Source of all values: a machine-learned model estimating the named method's output, not calculations or measurements. Some random noise has been added.

Turning to Si-I containing one sulfur atom in an interstitial position attached to the GaV complex, the surrogate DFT-HSE06 attachment energy (one extra neutral interstitial joining a neutral cluster, positive if bound) amounts to 5.83 eV.
For titanium at an interstitial site located at the SiGe(001)/Ta₅Si₃ boundary (remark: an idealized interface), we find the surrogate DFT-r2SCAN dopant segregation energy (best interface site relative to the semiconductor interior, negative if the interface is preferred) to be -3.32 eV.
The surrogate DFT-HSE06 prediction for the E_b (neutral pair from neutral constituents, isolated defects minus complex) of interstitial Ag next to interstitial Mn in rutile SnO2 (P42/mnm) is 0.1 eV.
Entry for the sodium interstitial at the interface between TiNi₂Ga (relaxed from COD 1522461) and Si(001) (remark: an idealized interface): surrogate DFT-r2SCAN segregation energy per dopant atom = about -0.6 eV.
Density functional theory with surrogate DFT-r2SCAN puts the segregation energy (best interface site versus semiconductor bulk, negative values favour pile-up) for the iron interstitial sitting between the a-Al₀.₆Ti₀.₄O₁.₇ film and the Si(001) surface (remark: an idealized interface; a learned potential made the glass) at -0.2 eV.
The binding energy E_b for neutral defects (energy released on pairing) that surrogate DFT-HSE06 assigns to the complex formed by interstitial ruthenium and a substitutional carbon impurity at the oxygen site in ZrSiO4 (I4_1/amd, no. 141) is 5.3 eV.
The segregation energy per atom (most stable interface position minus a position inside the semiconductor) that surrogate DFT-r2SCAN assigns to the Ru_i defect at the Ti₂In₅ (relaxed from COD 7222709)/Si(111) interface (remark: an idealized interface) is -2.1 eV.
